Approximate values: calculated results with some random noise added.

Approximate r2SCAN+rVV10 predicts the work of separation (WoS) for Ag₂ZnSnS₄ (001) with a Cu₃VSe₄ (100) overlayer to be about 0.93 J m-2.
[approximate r2SCAN] The E(impurity in Ge) − E(impurity in Si) for lead occupying Ge or Si lattice sites at the interface of germanium on (001)-oriented silicon (1.69×10¹⁴ cm⁻²) is about -0.01 eV.
For the metastable transition level ε(+/0) measured from the VBM of S on N's site next to interstitial H in BN (F-43m), approximate r2SCAN yields 1.77 eV.
What does approximate HSE06 give for the binding energy of the complex (neutral pair from neutral constituents, energy cost of separating the pair) of a sulfur–lithium defect pair (S_{O}–Liᵢ) in monoclinic hafnium(IV) oxide (remark: some electrons of S_O–Li_i(0) may be the host's own; a level of S_O–Li_i may be missing)? 0.61 eV.
In this work, the transition level ε(2+/−) measured down from the CBM for a nitrogen–sodium defect pair (N_{O}–Na_{Zn}) in wurtzite zinc monoxide at the approximate HSE06 level is about 1.7 eV.
The approximate HSE06 functional places the metastable transition level ε(5+/4+) measured down from the CBM for Be on Ga's site next to N on O's site in beta-Ga2O3 (C2/m) (remark: Be_Ga–N_O(+4) has rearranged away from the named sites; Be_Ga–N_O(+4) may not be converged; the host may rearrange around Be_Ga–N_O(+4)) at about 3.53 eV.
For the binding energy of the complex ((C_{Si}-C_{Si})′′ formed from C_{Si}′′ + C_{Si}×, energy cost of separating the pair) for a carbon–carbon defect pair (C_{Si}–C_{Si}) in β-trisilicon tetranitride (P6₃/m), the approximate HSE06 value is 1.79 eV.
For a system consisting of B for Si in plane 1 (site 1, with 4 Si as neighbours) at a contact of amorphous Y0.33Si0.67 on Si, sample 4, the approximate r2SCAN (VASP, relaxed) electron injection barrier shift is about 0.21 eV.
At the approximate r2SCAN (VASP, relaxed) level, the electron injection barrier shift for the Sb-on-Si defect in atomic layer 5 (site 3, next to 4 Si atoms) of the Si/amorphous Ni₀.₅₀Si₀.₅₀ junction, sample 4 is -1.25 eV.
In the approximate r2SCAN+rVV10 with HSE06 band edges description of a bilayer with CF on top of SnSe₂, the ΔEc (CF relative to SnSe₂) is 0.95 eV.
Note on interstitial Na at the Si/Si₀.₇₅Ge₀.₂₅(001) interface (1.66×10¹⁴ cm⁻²) (remark: the alloy is an ordered stand-in): E(solute in Si) − E(solute in Si₀.₇₅Ge₀.₂₅) with approximate HSE06 is 0.13 eV.
Going by approximate r2SCAN+rVV10 with HSE06 band edges, the ΔEv (Mg₃Sb₂ relative to GaP) for a film of Mg₃Sb₂ (0001) on GaP (111)B should be about 0.38 eV.
The approximate r2SCAN prediction for the band offset shift (In₀.₅Ga₀.₅As − InP) of interfacial Bi occupying As or P lattice sites in the In₀.₅Ga₀.₅As/InP(001) heterostructure (1.43×10¹⁴ cm⁻²) is about 0.0 eV.
The approximate HSE06 + spin-orbit coupling result for the ΔEv (Hg₀.₅₆₂₅Mg₀.₄₃₇₅Se relative to MgSe₀.₅Te₀.₅) of the HgₓMg₁₋ₓSe (x = 0.5625)/MgSe₁₋ₓTeₓ (x = 0.5) heterojunction grown on GaSb(110) is 0.0 eV.
With approximate r2SCAN, the E(solute at interface) − E(solute in bulk GaAs) for interfacial Be occupying Ga or In lattice sites in the In₀.₂₅Ga₀.₇₅As/GaAs(001) heterostructure (1.56×10¹⁴ cm⁻²) is about -0.15 eV.
The value we adopt for the approximate HSE06 binding energy of the complex (neutral pair from neutral constituents, energy cost of separating the pair) of a rhenium–hydrogen defect pair (Re_{W}–Hᵢ) in 2H-tungsten(IV) selenide (P6₃/mmc) (remark: the donor level of Re_W is probably too deep) is 1.29 eV.
In the approximate r2SCAN+rVV10 with HSE06 band edges description of SnS2 on In2Se3-oct, the ΔEc (SnS₂ relative to In₂Se₃-oct) is 0.22 eV.
Next is the tungsten–vacancy pair moving on the molybdenum sublattice in bcc molybdenum, where approximate r2SCAN puts the solute–vacancy pair binding energy (negative = repulsive) at 0.00 eV.
